Zr6GaMoN7 (Cm) | ML-r2SCAN | predicted E_gap 0.00 eV
NaSiTe₂ (R3̄m, #166) | ML-r²SCAN+rVV10 | predicted E_gap 0.22 eV
LaCo₂SiC (Cmcm, #63) | ML-r2SCAN | predicted E_gap 0.00 eV
Cu2SiTe5 (P21) | ML-r2SCAN | predicted E_gap 0.19 eV
Y-Cu-Ga compound Y₃Cu₂Ga₉ (R3̄m, #166) | ML-r2SCAN | predicted E_gap 0.00 eV
Ag2CrBr6 (P-1) | ML-r²SCAN+U+rVV10 | predicted E_gap 0.00 eV
Pb14O41(O2) (P-1) | ML-r2SCAN | predicted E_gap 0.30 eV
Ti-Pd-Ir compound Ti₅PdIr₄ (P4/mmm, #123) | ML-r2SCAN | predicted E_gap 0.00 eV
NbAg₉P₂F₂₄ (C222₁, #20) | ML-r2SCAN | predicted E_gap 1.31 eV
La-Bi-Au compound La₃Bi₂Au₄ (C2/m, #12) | ML-r2SCAN | predicted E_gap 0.00 eV
tantalum iridium silicide TaIrSi (Pnma, #62) | ML-r2SCAN | predicted E_gap 0.00 eV
silver iridium oxide Ag₈Ir₅O₁₈ (R3, #146) | ML-r2SCAN | predicted E_gap 0.00 eV
Bi2BeB2O7 (P-421m) | ML-r²SCAN+rVV10 | predicted E_gap 3.24 eV
CaRh2IrGa4 (R-3m) | ML-r2SCAN | predicted E_gap 0.00 eV
MgMo2Rh3 (P4/mmm) | ML-r2SCAN | predicted E_gap 0.00 eV
Ta-W-Mo compound Ta₄W₃Mo₄ (C2/m, #12) | ML-r2SCAN | predicted E_gap 0.00 eV